Read every value below as a machine-learned estimate of what the stated method would give, not as a calculation or measurement. Some random noise has been added.

Surrogate r2SCAN predicts the interfacial segregation energy for an extra Zn atom between lattice sites at the boundary between Si(110) and a film of Mo (remark: an idealized interface) to be -2.1 eV.
If surrogate r2SCAN is used for one Au atom in an interstitial position sitting between the LaGe film and the Ge(110) surface (remark: an idealized interface), the resulting interfacial segregation energy is -2.9 eV.
Applied to the Mn_i defect at the MoN/Si(001) interface (remark: an idealized interface), surrogate r2SCAN gives the best-site segregation energy (interface minus semiconductor interior) as -0.80 eV.
The surrogate r2SCAN value of the energy of segregation (dopant at the optimal interface site minus dopant in the semiconductor) for the SrGe (relaxed from COD 2311053)/Si(110) heterointerface hosting Se on a host lattice site (remark: an idealized interface) is -3.2 eV.
Surrogate r2SCAN predicts the interface segregation energy for an interstitial Na atom at the interface of Si(001) with an overlayer of amorphous La0.8Si0.2O1.6 (remark: an idealized interface; a learned potential made the glass) to be -1.5 eV.
In the surrogate r2SCAN description of ScIr (relaxed from COD 1537629) on Si(110) with the Ru interstitial at the interface (remark: an idealized interface), the dopant segregation energy (positive if the dopant prefers the semiconductor interior to every interface site) is about -1.8 eV.
What does surrogate r2SCAN give for the bulk-to-interface segregation energy of an interstitial C atom at the boundary between Si(110) and a film of PtSn4 (remark: an idealized interface)? -2.3 eV.
For reference, the surrogate r2SCAN energy of segregation (dopant at the optimal interface site minus dopant in the semiconductor) for the Sc5Si3 (Mn5Si3 type)/SiGe(001) heterointerface hosting the Ru_i defect (remark: an idealized interface) is -2.74 eV.
Modelling W at an interstitial site at the Si(110) face beneath a layer of Na (remark: an idealized interface) with surrogate r2SCAN, one finds that the segregation energy (best interface site versus semiconductor bulk, negative values favour pile-up) is -1.62 eV.
For In occupying one Ge site at the boundary between Ge(111) and a film of Sn (remark: an idealized interface), the dopant segregation energy expected from surrogate r2SCAN is -0.29 eV.
For a substitutional Sn atom sitting between the CoSi film and the Ge(111) surface (remark: an idealized interface), the surrogate r2SCAN segregation energy (energy change on moving the dopant from inside the semiconductor to its most stable interface site) is -0.8 eV.
Property: dopant segregation energy (best interface site relative to the semiconductor interior, negative if the interface is preferred); system: Ge on the Si sublattice at an interface site in the amorphous HfSiO4/Si(001) stack (remark: an idealized interface; a learned potential made the glass); surrogate r2SCAN value: about -0.1 eV.
Estimated segregation energy (best interface site versus semiconductor bulk, negative values favour pile-up) for substitutional Sn on the Si site at the interface that SiGe(001) forms with Ta5Si3 (relaxed from COD 1528331) (remark: an idealized interface) (surrogate r2SCAN): -0.60 eV.
In the surrogate r2SCAN description of Al substituting for Si sitting between the amorphous Y2Zr2O7 film and the Si3Ge(001) surface (remark: an idealized interface; a learned potential made the glass), the minimum segregation energy (interface minus semiconductor interior, at the most favourable site) is about -1.25 eV.
With surrogate r2SCAN, the segregation energy (final minus initial energy as the dopant leaves the semiconductor interior for the best interface site) for an interstitial Ta atom placed at the Li-on-Si(111) interface (remark: an idealized interface) is -0.60 eV.
For the dopant segregation energy (best interface site relative to the semiconductor interior, negative if the interface is preferred) for Ag at an interstitial site in the interfacial region of Zr3Au/Ge(001) (remark: an idealized interface), the surrogate r2SCAN value is -2.5 eV.
For substitutional Be at the interface of Si(001) with an overlayer of NbCr2 (remark: an idealized interface), we find the surrogate r2SCAN interfacial dopant segregation energy to be -2.4 eV.
System: As on a host lattice site at the buried interface of Ca-covered SiGe(001) (remark: an idealized interface); functional: surrogate r2SCAN; bulk-to-interface segregation energy: -0.64 eV.
